Estimates for ideal, clean interfaces

Cmcm FeAl6(100) on Cmcm NaAlF4(010) was studied in surrogate r2SCAN+rVV10 (remark: this method failed a lab check: work of separation), where its work per unit area to separate the interface into two free surfaces equals 0.4 J/m².